Estimated by a model fitted to DFT

the Sc-ended ScB2(0001)/Au(111) interface was studied in estimated r2SCAN+rVV10 (remark: this method has passed no lab check, and failed one on pairs that react), where its reversible work per unit area to separate the interface into two free surfaces equals 3.41 J m-2. Within estimated r2SCAN+rVV10, an orthorhombic SiS2(100)/orthorhombic Zn2PN3(100) stack is found to have a work per unit area to separate the interface into two free surfaces of 0.37 J m-2. Within estimated r2SCAN+rVV10, a tetragonal AgInSe2(101)/cubic HfPdSn(110) stack is found to have a work per unit area to separate the interface into two free surfaces of 1.74 J m-2. Within estimated r2SCAN+rVV10, a tetragonal FePt(001)/rhombohedral CaCN2(01-12) stack (remark: this method failed a lab check: work of separation) is found to have a work per unit area to separate the interface into two free surfaces of 1.21 J m-2. the VSi2(11−21)/CuAu(101) interface was studied in estimated r2SCAN+rVV10 (remark: this method has passed no lab check, and failed one on pairs that react), where its reversible work per unit area to separate the interface into two free surfaces equals 2.57 J m-2. Within estimated r2SCAN+rVV10, Fm-3m LaH2(111) on C2/m As2Te3(100) (remark: this method failed a lab check: work of separation) is found to have a work per unit area to separate the interface into two free surfaces of 1.5 J m-2. Within estimated r2SCAN+rVV10, R-3m Sb2Te3(0001) on P63mc CdSe(10-10) is found to have a work per unit area to separate the interface into two free surfaces of 0.34 J m-2. a tetragonal TiSb2(110)/tetragonal Ba4As2O(101) stack was studied in estimated r2SCAN+rVV10 (remark: this method failed a lab check: work of separation), where its work per unit area to separate the interface into two free surfaces equals 1.01 J m-2. Within estimated r2SCAN+rVV10, an orthorhombic ZrPtGe(100)/hexagonal LaGa2(10-11) stack is found to have a work per unit area to separate the interface into two free surfaces of 2.45 J m-2. Within estimated r2SCAN+rVV10, a cubic NbC(100)/tetragonal Na4OI2(001) stack (remark: this method failed a lab check: work of separation) is found to have a work per unit area to separate the interface into two free surfaces of 0.39 J m-2. Pm-3m LaPd3(111) on Fd-3m ZnFe2O4(111) was studied in estimated r2SCAN+rVV10 (remark: this method failed a lab check: work of separation), where its work per unit area to separate the interface into two free surfaces equals 2.57 J m-2. Within estimated r2SCAN+rVV10, a cubic SrTl(110)/cubic Mg2Si(110) stack (remark: this method failed a lab check: work of separation) is found to have a work per unit area to separate the interface into two free surfaces of 1.19 J m-2. a monoclinic Cu6Sn5(110)/cubic VTc(100) stack was studied in estimated r2SCAN+rVV10, where its work per unit area to separate the interface into two free surfaces equals 3.74 J m-2. Within estimated r2SCAN+rVV10, a hexagonal NiSb(10-10)/SiO2(001) [P41212] stack (remark: this method failed a lab check: work of separation) is found to have a work per unit area to separate the interface into two free surfaces of 0.82 J m-2. Bi(0001) on TiC(001) (rock salt structure) was studied in estimated r2SCAN+rVV10 (remark: this method has passed no lab check, and failed one on pairs that react), where its reversible work per unit area to separate the interface into two free surfaces equals 0.64 J m-2. Within estimated r2SCAN+rVV10, an orthorhombic ZrSi2(010)/tetragonal Ir3Si(001) stack is found to have a work per unit area to separate the interface into two free surfaces of 6.08 J m-2.